Q: What does ML-r2SCAN meta-GGA give for Va_O^{×} in Zn5SiGeAu4O11 (space group P1, triclinic) (O-rich chemical potentials)?
A: The formation energy is 2.71 eV.

Task: estimate the ML-r2SCAN meta-GGA result for Va_Zr^{×} in Zr3Cu (space group Pm-3n, cubic) (Zr-rich chemical potentials).
Answer: formation energy 2.15 eV

Task: estimate the ML-r2SCAN meta-GGA result for Va_Zn^{×} in CaZnIn2 (space group Cmcm, orthorhombic) (Zn-rich chemical potentials).
Answer: formation energy 0.48 eV

Q: What does ML-r2SCAN meta-GGA give for Va_Ta^{×} in Ni5Ta3O12 (space group P1, triclinic) (Ta-rich chemical potentials)?
A: The formation energy is 9.86 eV.

Task: estimate the ML-r2SCAN+rVV10 result for Va_Ge^{×} in La3AgGeS7 (space group P6_3, hexagonal) (Ge-rich chemical potentials).
Answer: formation energy 3.98 eV

Task: estimate the ML-r2SCAN meta-GGA result for a neutral Ca vacancy in CaRuO4 (space group I41/amd) (Ca-rich).
Answer: formation energy 8.80 eV

Task: estimate the ML-r2SCAN meta-GGA result for Va_Sn^{×} in Co2Rh4Sn2B (space group I4/mmm, tetragonal) (Sn-rich chemical potentials).
Answer: formation energy 3.03 eV

Task: estimate the ML-r2SCAN meta-GGA result for Va_O^{×} in Co13O16 (space group R-3m, rhombohedral) (O-rich chemical potentials).
Answer: formation energy 3.52 eV

Q: What does ML-r2SCAN meta-GGA give for Va_Mg^{×} in Mg2Sr13 (space group P-1, triclinic) (Mg-rich chemical potentials)?
A: The formation energy is 0.43 eV.

Q: What does ML-r2SCAN meta-GGA give for a neutral Ti vacancy in Ti4Ni2As3 (space group Amm2) (Ti-rich)?
A: The formation energy is 1.39 eV.

Q: What does ML-r2SCAN meta-GGA give for Va_O^{×} in Ga2MgRuO6 (space group P2_1/c, monoclinic) (O-rich chemical potentials)?
A: The formation energy is 4.02 eV.

Q: What does ML-r2SCAN meta-GGA give for a neutral Hf vacancy in HfAu5 (space group C2/m) (Hf-rich)?
A: The formation energy is 2.34 eV.